Surrogate-model predictions for possibly hypothetical materials (not first-principles results)

When the InAsP (P content 31.25%)/AlAsSb (Sb content 31.25%) heterojunction, (001) orientation, at the in-plane lattice constant of InP is calculated with ML-HSE06 + SOC (remark: this method failed a lab check), the ΔE_c (second layer relative to the first layer) is 0.81 eV.

When the InGaSb (In content 93.75%)/Al0.6875Ga0.3125As0.875P0.125 heterojunction, (001) orientation, at the in-plane lattice constant of GaAs0.357Sb0.643 is calculated with ML-HSE06 + SOC (remark: this method failed a lab check), the ΔE_c (second layer relative to the first layer) is 0.18 eV.